# ML estimates for known or invented materials

We ran ML-r²SCAN+rVV10 with HSE06 band edges on Mg on Sr's site in SrSn3S4 [Pm] (in the growth that favours it most) (remark: further charges may be stable) and found that its energy of defect formation with the Fermi level at the gap centre is 0.61 eV. When the AgIn₅Se₈(001)/CaZn₂As₂(101̄1) interface, fit 3 is calculated with ML-r²SCAN+rVV10 (remark: this method failed a lab check), the ideal work of separation (W_sep) is 0.54 J/m^2. We ran ML-r²SCAN on a-Si₀.₆₁Al₀.₃₉O₁.₂₂N₀.₃₉ (remark: a learned potential made the glass) and found that its energy of formation (E_form) is -2.46 eV/atom. We ran ML-r²SCAN on CdO₉SeTeZr [P312] and found that its effective hole mass is 3.8 m_e. We ran ML-r²SCAN+rVV10 on a-HfO₂–Ta₂O₅–B₂O₃–Al₂O₃ (78 mol% HfO₂, 14 mol% Ta₂O₅, 4.3 mol% B₂O₃, 3.7 mol% Al₂O₃) (remark: a learned potential made the glass) and found that its mass density (ρ) is 8.42 g/cm^3. We ran ML-r²SCAN on PdAs2 on Si(111) and found that its interfacial energy σ is 0.62 J/m^2. When MgCdS2 [Pmn21] is calculated with ML-HSE06, the optical dielectric constant is 4.42. We ran an ML model of the study of adsorption in HSE06+D4 (starting from r²SCAN's structures) on a HfNb₂O₅(011) slab [Immm] and found that its energy of adsorption of oxygen from D4-corrected HSE06 is -1.08 eV. We ran ML-PBEsol+SOC on scandium antimonide [Fm3̄m] and found that its electrical resistivity at 300 K is 17.1 micro-ohm cm. We ran ML-r²SCAN on largely disordered Pb₃Y in contact with Al₂O₃ (remark: a learned potential made the glass) and found that its unrelaxed work of separation is 1.28 J/m^2. When amorphous Al62Si38 oxynitride with 35% N is calculated with ML-r²SCAN (remark: a learned potential made the glass), the predicted Eg (with band tails) is 3.34 eV. We ran ML-r²SCAN+rVV10 on the NbP(103)/CuAlS₂(101) interface (remark: this method failed a lab check) and found that its ideal work of separation (W_sep) is 0.97 J/m^2. We ran ML-r²SCAN+rVV10 on Br₃Cl₃K₈O₁₁Sb₂W₂ [R3̄m] and found that its effective hole mass is 8.6 m_e. When a-SiO₂–HfO₂–Ta₂O₅ (67.8 mol% SiO₂, 23 mol% HfO₂, 9.3 mol% Ta₂O₅) is calculated with ML-r²SCAN+rVV10 (remark: a learned potential made the glass), the Young's modulus of elasticity is 71 GPa. When the MoSi₂N₄ monolayer/Bi(0001) interface is calculated with ML-r²SCAN+rVV10 with HSE06 band edges (remark: this method failed a lab check), the electron barrier height is 0.30 eV. We ran ML-r²SCAN on Cd3Ru on amorphous SiO2 (remark: a learned potential made the glass; this method failed a lab check) and found that its effective work function (EWF) is 3.74 eV. When C₁₀H₁₅CaRuO₉Sb₂ [P1̄] is calculated with ML-r²SCAN+rVV10, the modulus of rigidity (G) is 8.7 GPa. We ran ML-r²SCAN on CeGaRh₂S₆ [P2₁/m] and found that its effective hole mass is 7.7 m_e. When the (001) surface of Rb2HgO2 [I4/mmm] (from the bulk band edges) is calculated with ML-r²SCAN, the ionization potential (IP) is 3.09 eV. We ran ML-HSE06+SOC on Zn0.375Cd0.625S0.5625Se0.4375/Ga0.75Al0.25P on In0.625Al0.375Sb(001) (remark: this method failed a lab check) and found that its valence band offset ΔEv (positive if lower in Ga₀.₇₅Al₀.₂₅P) is -0.78 eV. We ran ML-HSE06 on a-SiO₂–Y₂O₃–SrO (51.8 mol% SiO₂, 17.6 mol% Y₂O₃, 30.6 mol% SrO) (remark: a learned potential made the glass) and found that its predicted Eg (with band tails) is 5.44 eV. We ran ML-HSE06 on NaSrGaTeO6 [I-4] and found that its predicted band-gap energy is 2.86 eV. When the NiBi₂–InAlP₂(001) interface is calculated with ML-r²SCAN, the interfacial energy σ is 0.52 J/m^2. We ran ML-r²SCAN on Ru at infinite dilution in tungsten and found that its solution energy relative to the elemental solute is 0.86 eV.